## BaLi4P10 (space group R3m)
ML-DFT-r2SCAN results
mean sound speed: 3.24 km/s

## Tb5As10Pt6Rh9 (space group Imma)
ML-DFT-r2SCAN results
mean sound speed: 2.38 km/s

## LaAuZnIn2 (space group I-4m2)
ML-DFT-r2SCAN results
mean sound speed: 1.87 km/s

## HfSn2Ni9 (space group P4/mmm)
ML-DFT-r2SCAN results
mean sound speed: 3.31 km/s

## CaNiAl (space group P21/c)
ML-DFT-r2SCAN results
mean sound speed: 3.13 km/s

## Sr2YRuO6 (space group I422)
ML-DFT-r2SCAN results
mean sound speed: 3.80 km/s

## Zr4CoNi (space group I-4m2)
ML-DFT-r2SCAN results
mean sound speed: 2.06 km/s

## ordered Y3SiTe1.5S0.5 (space group C2/m)
ML-r2SCAN+rVV10 results
mean sound speed: 3.30 km/s

## CrGaMo2C (space group Pm-3m)
ML-DFT-r2SCAN results
mean sound speed: 4.24 km/s

## SrCu2P2 (space group I4/mmm)
ML-DFT-r2SCAN results
mean sound speed: 3.30 km/s

## TiNb(PO4)3 (space group R3c)
ML-DFT-r2SCAN results
mean sound speed: 4.31 km/s

## Cu3Ni4 (space group I4/mmm)
ML-DFT-r2SCAN results
mean sound speed: 3.28 km/s

## Co2In2F7 (space group C2/m)
ML-DFT-r2SCAN results
mean sound speed: 2.27 km/s

## ScPdGaCo4 (space group P-6m2)
ML-DFT-r2SCAN results
mean sound speed: 2.98 km/s

## CoN (space group P63/mmc)
ML-DFT-r2SCAN results
mean sound speed: 4.75 km/s

## BaTiB4 (space group P6/mmm)
ML-DFT-r2SCAN results
mean sound speed: 5.57 km/s

## Sc2Cu4TeWO12 (space group F-43m)
ML-DFT-r2SCAN results
mean sound speed: 3.69 km/s

## Ca4TaSb2PO5 (space group P-1)
ML-DFT-r2SCAN results
mean sound speed: 2.84 km/s

## BaAg6Al4 (space group P-6)
ML-DFT-r2SCAN results
mean sound speed: 2.11 km/s

## Rh2IrCr4 (space group Cmmm)
ML-DFT-r2SCAN results
mean sound speed: 3.47 km/s

## CsK2Tl3Ir2F14 (space group P-31c)
ML-DFT-r2SCAN results
mean sound speed: 1.32 km/s

## Ta2CrWC4 (space group Pm)
ML-DFT-r2SCAN results
mean sound speed: 4.38 km/s

## Pd6Au2Al (space group P6/mmm)
ML-DFT-r2SCAN results
mean sound speed: 2.03 km/s

## HfTi2Te3Se3 (space group P63/m)
ML-r2SCAN+rVV10 results
mean sound speed: 2.04 km/s

## Hf2Co2SnAl (space group Immm)
ML-DFT-r2SCAN results
mean sound speed: 2.87 km/s

## La2Rh3Si5 (space group Ibam)
ML-DFT-r2SCAN results
mean sound speed: 3.46 km/s

## HfZr2NbZn8 (space group P1)
ML-DFT-r2SCAN results
mean sound speed: 3.25 km/s

## La2Ni2Ge (space group Amm2)
ML-DFT-r2SCAN results
mean sound speed: 1.99 km/s

## Sc3Ni4Sb (space group R-3m)
ML-DFT-r2SCAN results
mean sound speed: 2.98 km/s

## Cs2PrF5 (space group Pnma)
ML-r2SCAN+rVV10 results
mean sound speed: 1.98 km/s

## Sc8Zr2N3 (space group C2/m)
ML-DFT-r2SCAN results
mean sound speed: 4.05 km/s

## RuWC2O8 (space group P4mm)
ML-r2SCAN+U results
mean sound speed: 3.13 km/s